Rough figures, taken from calculations and perturbed at random

We ran approximate HSE06 on a vacancy of Se next to a vacancy of Zn in zinc-blende ZnSe in F-43m (remark: the host may rearrange around v_Se–v_Zn(+2)) and found that its transition level above valence band (+2/+1) is -0.2 eV.

We ran approximate HSE06 on B on Al's site next to interstitial H in wurtzite AlN and found that its transition level above valence band (+1/-1) is 3.87 eV.

When a V_O vacancy in polar orthorhombic HfO2 is calculated with approximate HSE06, the ε(-1/-2) above the valence band maximum is 5.94 eV.

We ran approximate HSE06 on O on the N sublattice in the first coordination shell of Si at a site normally held by B in cubic BN and found that its position of the +2/0 level above the VBM is 4.11 eV.